CaGa4 (space group I4/mmm, no. 139), (110) facet; ML-RPBE; adsorption energy of atomic oxygen at the GGA-RPBE level: -0.67 eV
ordered Cs1.5K0.5ReN3 (space group Cm, no. 8), rhenium vacancy diffusion, ion charge: 2, path: the easiest; ML-HSE06 on a learned potential's paths; migration barrier Em: 1.86 eV
Ba3Ca3CdMo2O13 (space group P21/c, no. 14); ML-r²SCAN; optical dielectric constant calculated with r2SCAN: 4.50
LiTaO3(11−20) (lithium niobate type)/AgMg(110) interface; ML-r2SCAN+rVV10 (remark: this method failed a lab check); work of separation (WoS): 1.21 J m⁻²
BeEuFeTaO6 (space group F-43m, no. 216); ML-HSE06; predicted bandgap: 1.77 eV
La3Cu4Si4 (space group Immm); ML-r²SCAN; enthalpy of formation: -0.61 eV per atom
TiIrPtZn (space group F-43m, no. 216); ML-r²SCAN; enthalpy of formation: -0.75 eV per atom
MnFeCo2Al3 (space group I4mm), (107) surface; ML-r²SCAN; surface formation energy: 2.08 J m⁻²